# Learned estimates of DFT results for known or invented materials

When ZrNi2Ga on GaN(10-10) is calculated with ML-r²SCAN, the energy per unit interface area is 0.64 J/m2.
When orthorhombic MgCaSe₂ (space group No. 26) is calculated with ML-HSE, the estimated E_g is 3.36 eV.
We ran ML-HSE on Pr on the Zn site (Pr_{Zn}) in hexagonal zinc(II) selenide (space group No. 186) (remark: further charges may be stable; 4f levels left out) and found that its transition level ε(+/0) measured from the VBM is 2.48 eV.
When the AlGaSb (81.25% Al)/AlAsSb (75% Sb) heterojunction, (001) orientation, at the in-plane lattice constant of GaSb is calculated with ML-HSE06 with spin–orbit coupling (remark: this method failed a lab check), the valence band offset ΔE_v (positive if lower in AlAs₀.₂₅Sb₀.₇₅) is 0.19 eV.
We ran ML-r²SCAN on a tetragonal Y₃SbPS(101) slab (space group No. 88) and found that its vacuum work function is 3.15 eV.
We ran ML-HSE on orthorhombic SrP₄Te₂ (space group No. 62) and found that its electronic dielectric constant is 9.3.
When tetragonal SnMnZn (space group No. 129) is calculated with ML-r²SCAN, the E_form is -0.01 eV/atom.
We ran ML-r2SCAN+rVV10 with HSE06 band edges on monolayer PtSe2 on Cd(10-10) (remark: this method failed a lab check) and found that its φ_Bn is 0.68 eV.
We ran ML-r2SCAN+D3 on amorphous Ge–Te (25 at.% Ge and 75 at.% Te) (remark: a learned potential made the glass) and found that its ΔE_f is 0.08 eV/atom.
When a BaO(100)/LaN(100) stack, lattice match 2 is calculated with ML-r2SCAN+rVV10 with HSE06 band edges, the valence band offset ΔE_v (positive if lower in LaN) is -1.71 eV.
When BaCo(SO4)2 (space group P-1) (at 300 K) is calculated with ML-r2SCAN+U, the k_L (no isotope scattering) is 1.23 W m-1 K-1.
When hexagonal Al₃Be (space group No. 194) is calculated with ML-r²SCAN, the compression modulus is 95 GPa.